Estimated by a model fitted to DFT

## P63/mmc Os(10-10) on Pmc21 AlGaN2(010) [wurtzite (10-10)]
surrogate r2SCAN+rVV10 results
remark: this method failed a lab check: work of separation
work of interfacial separation: 2.9 J/m^2

## ScNi2 (100) (Fd-3m) on a LaH2 (111) (Fm-3m) substrate
surrogate r2SCAN+rVV10 results
work of interfacial separation: 2.1 J/m^2

## MoO2 (101) (P4_2/mnm) on a Cu3TaS4 (110) (P-43m) substrate
surrogate r2SCAN+rVV10 results
remark: this method failed a lab check: work of separation
work of interfacial separation: 0.9 J/m^2

## Pb (100) (Fm-3m) on a SrS2 (112) (I4/mcm) substrate
surrogate r2SCAN+rVV10 results
remark: this method failed a lab check: work of separation
work of interfacial separation: 0.6 J/m^2

## Gd2BiO2 (001) (I4/mmm) on a TiGa3 (001) (I4/mmm) substrate
surrogate r2SCAN+rVV10 results
work of interfacial separation: 2.5 J/m^2

## Pt2B (0001) (P6_3/mmc) on a CsGeI3 (11-20) (R3m) substrate
surrogate r2SCAN+rVV10 results
remark: this method failed a lab check: work of separation
work of interfacial separation: 1.1 J/m^2

## Co2MnSi (111) (Fm-3m) on a PtTe (0001) (R-3m) substrate
surrogate r2SCAN+rVV10 results
work of interfacial separation: 2.5 J/m^2

## Pm-3m Na3OCl(100) on Fm-3m LaP(100)
surrogate r2SCAN+rVV10 results
work of interfacial separation: 1.7 J/m^2

## LaGaO3 (110) (Pnma) on a SrTe (100) (Fm-3m) substrate
surrogate r2SCAN+rVV10 results
work of interfacial separation: 0.7 J/m^2

## Ni5Ge3 (100) (C2) on a Si (111) (Fd-3m) substrate
surrogate r2SCAN+rVV10 results
remark: this method failed a lab check: work of separation
work of interfacial separation: 3.3 J/m^2

## C2/m As2Te3(100) on Pnma GeSe(100)
surrogate r2SCAN+rVV10 results
work of interfacial separation: 0.2 J/m^2

## CuRhO2 (01-12) (R-3m) on a Ge4As2Te7 (0001) (R-3m) substrate
surrogate r2SCAN+rVV10 results
work of interfacial separation: 0.9 J/m^2

## R-3m NaTmS2(10-14) on Fddd Sc2Te3(001)
surrogate r2SCAN+rVV10 results
work of interfacial separation: 0.6 J/m^2

## Ca4Sb2O (001) (I4/mmm) on an Y2Si2O7 (110) (C2/m) substrate
surrogate r2SCAN+rVV10 results
work of interfacial separation: 1 J/m^2

## P213 CoSi(110) on P-3m1 Ag2F(10-10)
surrogate r2SCAN+rVV10 results
work of interfacial separation: 1.9 J/m^2

## Ru4Si3 (001) (Pnma) on a PdSi (101) (Pnma) substrate
surrogate r2SCAN+rVV10 results
work of interfacial separation: 3.2 J/m^2

## HfO2 (100) (P4_2/nmc) on a FeP2 (010) (Pnnm) substrate
surrogate r2SCAN+rVV10 results
work of interfacial separation: 1.6 J/m^2

## Pm-3m NdHg(110) on I-43d Th3Sb4(110)
surrogate r2SCAN+rVV10 results
remark: this method failed a lab check: work of separation
work of interfacial separation: 1.6 J/m^2

## ScSb (100) (Fm-3m) on an Al4C3 (0001) (R-3m) substrate
surrogate r2SCAN+rVV10 results
remark: this method failed a lab check: work of separation
work of interfacial separation: 0.7 J/m^2

## Sc3InN (110) (Pm-3m) on a BaAg2 (112) (Imma) substrate
surrogate r2SCAN+rVV10 results
work of interfacial separation: 1.6 J/m^2

## Fe2B (101) (I4/mcm) on a Mo3Si (110) (Pm-3n) substrate
surrogate r2SCAN+rVV10 results
work of interfacial separation: 4.9 J/m^2

## PtS (100) (P4_2/mmc) on a CaMg2N2 (0001) (P-3m1) substrate
surrogate r2SCAN+rVV10 results
work of interfacial separation: 2.1 J/m^2

## Pt3Si (110) (C2/m) on a HfMo2 (111) (Fd-3m) substrate
surrogate r2SCAN+rVV10 results
work of interfacial separation: 5.6 J/m^2

## BAs (110) (F-43m) on a Na4OI2 (001) (I4/mmm) substrate
surrogate r2SCAN+rVV10 results
work of interfacial separation: 0.3 J/m^2